# Surrogate-model predictions for materials that may not exist

ML-r2SCAN+rVV10 gives Sr2Y2Te5 in P-3m1 a zero-point vibrational energy of 19 meV atom⁻¹.
ML-r2SCAN+rVV10 shifted to the HSE06 gap gives Y2LiInS5 in P1 a long-wavelength index of refraction of 2.5.